Machine-learning estimates for possibly hypothetical materials (not first-principles results).

| Crystal | Space group | Case | Theory | Remark | Result |
|---|---|---|---|---|---|
| tetragonal RaNiSi4O10 | #130 | - | ML-HSE06 | - | predicted VBM–CBM gap 5.1 eV |
| rhombohedral Nb2V3Ni | #166 | - | ML-r²SCAN, quasi-harmonic to first order | - | mean linear thermal expansion coefficient at room temperature from r2SCAN 7 ppm/K |
| orthorhombic PmUSn3 | #51 | - | ML-r²SCAN | - | unscreened plasma frequency 2.6 eV |
| orthorhombic Nb2Zr3 | #71 | Nb–Zr antisite pair, charge: 0 | ML-r²SCAN | - | antisite pair formation energy (nearby sites) 0.2 eV |
| amorphous Zr77Fe23 oxide | - | - | ML-r²SCAN+rVV10 | a learned potential made the glass | Young's modulus (Y) 131 GPa |
| monoclinic Ge2SSe2 | #9 | - | ML-r²SCAN+rVV10 | - | average lattice thermal conductivity κL at room temperature without isotope scattering (Boltzmann transport equation, r2SCAN) 0.7 W m⁻¹ K⁻¹ |
| tetragonal Mg2TaPd3Pt12 | #127 | - | ML-r²SCAN | - | unscreened plasma frequency 3.9 eV |
| tetragonal Sr4IrBi | #115 | - | ML-r²SCAN | - | predicted VBM–CBM gap 0.0 eV |
| TiCoSb(100)/BiOBr(001) junction | - | - | ML-r²SCAN+rVV10 with HSE06 band edges | - | VBO (TiCoSb − BiOBr) 2.7 eV |
| triclinic CoP2H39C23SN4 | #2 | - | ML-r²SCAN+rVV10 | - | electron band mass 17 m_0 |
| monolayer HfSe2 on AuAl2(111) | - | - | ML-r²SCAN+rVV10 | - | unrelaxed separation energy per unit area 0.7 J m-2 |
| Pd(111) bonded to ZnWO4(010) | - | - | ML-r²SCAN+rVV10 with HSE06 band edges | - | barrier height ΦBn 1.1 eV |
| Li4TaNb3O12 | R3 | W on Nb's site | ML-r²SCAN with HSE06 band edges | further charges may be stable | ε(+/0) − Ev 4.2 eV |
| monoclinic SrAuZn11 | #12 | - | ML-r²SCAN | - | unscreened plasma frequency 5.8 eV |
| KNbO3/AgSb0.75Nb0.25O3 on a (001) AgTaO3 substrate | - | - | an ML model of a dielectric-dependent hybrid with spin–orbit coupling | this method failed a lab check | VBO (KNbO3 − AgNb0.25Sb0.75O3) -0.5 eV |
| tetragonal InGa3Bi4O12 | #90 | - | ML-r²SCAN, without spin-orbit coupling, over all directions | - | electron band mass 0.8 m_0 |
| Rh3La on amorphous ZrO2 | - | - | ML-r²SCAN | a learned potential made the glass | unrelaxed interfacial separation energy per unit area 2.8 J m-2 |
| TmIn3(111)/CaWO4(101) interface | - | - | ML-r²SCAN+rVV10 with HSE06 band edges | this method failed a lab check; 4f levels left out | barrier height ΦBn 0.9 eV |
| GdC12 | Fm-3m | (331) surface | ML-r²SCAN | - | work function Φ 3.9 eV |
| triclinic Rb4MgMnZnCdBi4 | #2 | (10-1) surface | ML-r²SCAN+rVV10 | - | ionization potential 2.6 eV |
| ZnAl6Be2Co3 | P4mm | - | ML-r²SCAN | - | formation energy per atom -0.3 eV per atom |
| Ir2Si(010)/c-BN(110) interface | - | - | ML-r²SCAN+rVV10 with HSE06 band edges | this method failed a lab check | barrier height ΦBn 3.2 eV |
| Tl solute in Ni at 800 K | - | - | ML-r²SCAN | - | GB segregation free energy -1.0 eV |
| Ta(110) bonded to WSi2(110) | - | - | ML-r²SCAN+rVV10 | this method failed a lab check | work of separation (WoS) 5.0 J m-2 |
| KTa0.5Nb0.5O3/BaTiO3 on LaScO3(001) | - | - | an ML model of a dielectric-dependent hybrid with spin–orbit coupling | this method failed a lab check | CBO (BaTiO3 − KTa0.5Nb0.5O3) 0.1 eV |
| Ga0.5Al0.5As/Ga0.3125Al0.6875Sb on a (110) ZnSe substrate | - | - | ML-HSE06 with spin–orbit coupling | this method failed a lab check | CBO (Al0.6875Ga0.3125Sb − Al0.5Ga0.5As) -0.4 eV |
| rhombohedral gallium sesquioxide (Ga2O3) | #167 | (10-11) surface | ML-r²SCAN | - | γ_surf 1.6 J m-2 |
| tetragonal CoPtGa2O6 | #142 | - | ML-HSE06 | - | high-frequency dielectric constant 4.8 |
| ZrO2/AgMo interface | - | - | ML-r²SCAN | a learned potential made the glass; this method failed a lab check | effective gate work function φm,eff 3.9 eV |
| trigonal La7Mg5FeGe4 | #164 | (01-12) surface | ML-r²SCAN | - | work function Φ 3.0 eV |
| orthorhombic BaNa4SrTe4 | #62 | (100) surface, from the bulk band edges | ML-HSE06 | - | ionization potential 4.5 eV |
| triclinic Na2LiVO4 | #2 | (21-1) surface | ML-r²SCAN | - | ionization potential 5.8 eV |